Surrogate-model predictions

{"formula": "cubic NbN(100) grown on NaCl-type NdSb(100)", "xc": "estimated r2SCAN+rVV10", "interfacial work of separation [J/m^2]": 1.47}
{"formula": "orthorhombic Cr3C2(001) grown on tetragonal MgSiAs2(101)", "xc": "estimated r2SCAN+rVV10", "remark": "this method failed a lab check: work of separation", "interfacial work of separation [J/m^2]": 2.4}
{"formula": "Pm-3m FeNi3(111) on Pm-3m SrTl(111)", "xc": "estimated r2SCAN+rVV10", "interfacial work of separation [J/m^2]": 2.15}
{"formula": "orthorhombic NiSi(011) grown on orthorhombic Cu3Ge(001)", "xc": "estimated r2SCAN+rVV10", "interfacial work of separation [J/m^2]": 2.51}
{"formula": "fcc Cu(110) grown on hexagonal MoSe2(0001)", "xc": "estimated r2SCAN+rVV10", "remark": "this method failed a lab check: work of separation", "interfacial work of separation [J/m^2]": 1.11}
{"formula": "rhombohedral Ga3PO7(11-20) grown on β-Li3Sb(100)", "xc": "estimated r2SCAN+rVV10", "interfacial work of separation [J/m^2]": 3.22}
{"formula": "rhombohedral CaCN2(01-12) grown on monoclinic Lu2WO6(100)", "xc": "estimated r2SCAN+rVV10", "interfacial work of separation [J/m^2]": 0.97}
{"formula": "fcc Cu(110) grown on orthorhombic Y4C5(100)", "xc": "estimated r2SCAN+rVV10", "interfacial work of separation [J/m^2]": 1.96}
{"formula": "hexagonal TaSi2(0001) grown on cubic Na2Se(111)", "xc": "estimated r2SCAN+rVV10", "remark": "this method failed a lab check: work of separation", "interfacial work of separation [J/m^2]": 1.03}
{"formula": "zircon-type NbBO4(110) grown on hexagonal GaN(10-10)", "xc": "estimated r2SCAN+rVV10", "interfacial work of separation [J/m^2]": 0.9}
{"formula": "CsCl-type PrMg(100) grown on α-W(100)", "xc": "estimated r2SCAN+rVV10", "interfacial work of separation [J/m^2]": 3.24}
{"formula": "cubic LuNiSb(110) grown on tetragonal Cu2HgSiTe4(110)", "xc": "estimated r2SCAN+rVV10", "interfacial work of separation [J/m^2]": 1.33}
{"formula": "tetragonal Bi2O2Te(112) grown on orthorhombic Gd3GaO6(110)", "xc": "estimated r2SCAN+rVV10", "interfacial work of separation [J/m^2]": 1.05}
{"formula": "cubic NbN(100) grown on rhombohedral PdCoO2(01-15)", "xc": "estimated r2SCAN+rVV10", "interfacial work of separation [J/m^2]": 2.58}
{"formula": "cubic Nb3Ge(100) grown on tetragonal Cu2ZnSiTe4(001)", "xc": "estimated r2SCAN+rVV10", "remark": "this method failed a lab check: work of separation", "interfacial work of separation [J/m^2]": 2.26}
{"formula": "Pm-3m MgAg(100) on Fm-3m Li2O(111)", "xc": "estimated r2SCAN+rVV10", "remark": "this method failed a lab check: work of separation", "interfacial work of separation [J/m^2]": 0.49}
{"formula": "I4/mmm WSi2(001) on Fd-3m ZnAl2S4(100)", "xc": "estimated r2SCAN+rVV10", "remark": "this method failed a lab check: work of separation", "interfacial work of separation [J/m^2]": 1.27}
{"formula": "cubic Mo3Ge(111) grown on rhombohedral Ba2NF(0001)", "xc": "estimated r2SCAN+rVV10", "remark": "this method failed a lab check: work of separation", "interfacial work of separation [J/m^2]": 1.43}
{"formula": "rhombohedral MgTiO3(01-12) grown on NaCl-type NaH(100)", "xc": "estimated r2SCAN+rVV10", "interfacial work of separation [J/m^2]": 0.59}
{"formula": "Im-3m Mo(110) on P63mc BeO(10-10)", "xc": "estimated r2SCAN+rVV10", "remark": "this method failed a lab check: work of separation", "interfacial work of separation [J/m^2]": 1.33}
{"formula": "hexagonal PdTe(10-11) grown on orthorhombic V2MoO8(010)", "xc": "estimated r2SCAN+rVV10", "remark": "this method failed a lab check: work of separation", "interfacial work of separation [J/m^2]": 0.66}
{"formula": "hexagonal SrPd5(0001) grown on B1 LiF(100)", "xc": "estimated r2SCAN+rVV10", "remark": "this method failed a lab check: work of separation", "interfacial work of separation [J/m^2]": 0.49}
{"formula": "hexagonal Sc5Si3(10-10) grown on hexagonal Hf5Ge3(10-11)", "xc": "estimated r2SCAN+rVV10", "interfacial work of separation [J/m^2]": 3}
{"formula": "pyrite-type PdAs2(100) grown on orthorhombic RuP2(101)", "xc": "estimated r2SCAN+rVV10", "remark": "this method failed a lab check: work of separation", "interfacial work of separation [J/m^2]": 2.65}
{"formula": "ε-Ni3N(0001) grown on cubic LaH2(111)", "xc": "estimated r2SCAN+rVV10", "interfacial work of separation [J/m^2]": 2.87}
{"formula": "cubic ZrMo2(110) grown on yellow TlI(010)", "xc": "estimated r2SCAN+rVV10", "remark": "this method failed a lab check: work of separation", "interfacial work of separation [J/m^2]": 1.14}
{"formula": "orthorhombic Ag3PS4(010) grown on rhombohedral Ca2PI(0001)", "xc": "estimated r2SCAN+rVV10", "interfacial work of separation [J/m^2]": 0.25}
{"formula": "Im-3m Nb(110) on C2/m Pt3Si(110)", "xc": "estimated r2SCAN+rVV10", "interfacial work of separation [J/m^2]": 4.83}
{"formula": "monoclinic Ni3Sn4(100) grown on trigonal AgScSe2(10-14)", "xc": "estimated r2SCAN+rVV10", "remark": "this method failed a lab check: work of separation", "interfacial work of separation [J/m^2]": 1.7}
{"formula": "P63/mmc Zr2N2S(0001) on P63mc AlN(0001)A", "xc": "estimated r2SCAN+rVV10", "interfacial work of separation [J/m^2]": 3.31}
{"formula": "cubic Ir(111) grown on hexagonal Pd2Ge(10-10)", "xc": "estimated r2SCAN+rVV10", "interfacial work of separation [J/m^2]": 3.6}
{"formula": "Fd-3m LuIr2(110) on I41md NbP(103)", "xc": "estimated r2SCAN+rVV10", "interfacial work of separation [J/m^2]": 3.81}